Ag4O(NO3)2 (space group P-4n2)
functional: ML-HSE
predicted energy gap: 2.30 eV

Ag2BeSnSe4 (space group #82), neutral selenium vacancy (V_Se), Se-rich
functional: ML-r2SCAN+rVV10
formation energy E_f: 1.72 eV

1L h-BN on a NiAl(110) electrode
functional: ML-r2SCAN+rVV10 with HSE06 band edges
remark: this method failed a lab check
φ_Bn: 3.43 eV

Cmcm Fe3Al2Si4(001) on P-6m2 InSe(0001)
functional: ML-r2SCAN+rVV10 with HSE06 band edges
remark: this method failed a lab check
φ_Bn: 0.22 eV

glassy silicon titanium yttrium oxynitride (Ti/(Si+Ti+Y) = 0.2, Y/(Si+Ti+Y) = 0.11, N/(N+O) = 0.4)
functional: ML-r2SCAN with HSE06's shift
remark: a learned potential made the glass; this method failed a lab check
predicted optical gap E_opt from Tauc extrapolation: 3.57 eV

NaIn2UBr6 (space group #146)
functional: ML-r2SCAN+U
conduction-band effective mass: 2.38 mₑ

Hf3In on amorphous SiO2
functional: ML-r²SCAN
remark: a learned potential made the glass
W_sep (unrelaxed): 1.55 J/m²

GaSn16Sb3Te8 (space group Cccm)
functional: ML-GGA-PBEsol
predicted energy gap: 0.00 eV

CaSn12Te5Pb2S10 (space group P1), at 300 K
functional: ML-r2SCAN+rVV10
κ_L (isotopically pure): 0.63 W/mK

Li35PrMg7Cd7As23 (space group #2)
functional: ML-r²SCAN
ε_elec from r2SCAN: 9.1

Hf4Ti2Cr3Si5W2 (space group #166)
functional: ML-r²SCAN
E_form: -0.53 eV/atom

Zr6ZnIn18Co8As3 (space group #38)
functional: ML-r²SCAN
E_form: -0.26 eV/atom